Machine-learning estimates, not calculations

ML-r2SCAN+rVV10 gives Sc(0001) on Ta-ended TaN(10−11) (tungsten carbide structure) (remark: this method has passed no lab check, and failed one on pairs that react) a work of separation of 3.71 J/m².

ML-r2SCAN+rVV10 predicts that P4/mmm BaNb4O6(001) on P-3m1 Er2O2Se(01-11) (remark: this method failed a lab check: work of separation) has a work of separation of 1.06 J/m².

ML-r2SCAN+rVV10 gives the P3̄m1 HfTe₂(0001)/I4/mmm ZrH₂(101) interface a work of separation of 0.7 J/m².

ML-r2SCAN+rVV10 gives Ir(111) on Mo2N(001) (anti-anatase structure) (remark: this method has passed no lab check, and failed one on pairs that react) a work of separation of 4.17 J/m².

ML-r2SCAN+rVV10 predicts that the Cmcm VB(010)/Fm3̄m RbF(100) interface (remark: this method failed a lab check: work of separation) has a work of separation of 0.62 J/m².

ML-r2SCAN+rVV10 gives the Fd3̄m Bi₂Ir₂O₇(110)/Pnma GeS(001) interface (remark: this method failed a lab check: work of separation) a work of separation of 1.09 J/m².

ML-r2SCAN+rVV10 predicts that Fd-3m Pd13Te3(100) on Pm-3m CsHgF3(100) (remark: this method failed a lab check: work of separation) has a work of separation of 1.18 J/m².

ML-r2SCAN+rVV10 predicts that the P6₃/mmc Zn(0001)/P6₂22 NbSi₂(101̄1) interface has a work of separation of 2.21 J/m².